Estimates, from a fitted model

Table. ML-estimated elastic constant c12 [GPa].
MoCuNb = 151
AgHf = 105
Ir1.25Si0.3Al0.7 = 182
Pr0.95Nd0.05B5.87 = 31.2
GaAsSe4 = 3.27
Mg0.96Mn0.04O2H2 = 43.9
Zr0.8Ta0.2C0.94 = 115
GdCr = 28.6
Al4FeHo2Sb2 = 55
La0.96Eu0.04 = 19.1
Rh1.3Pb1.7 = 77
K0.3Cs0.7CaF3 (Pm-3m) = 24.6
PbPd2 = 106
Mn2.9Al0.94S0.06 = 57
Pt2FeGa = 176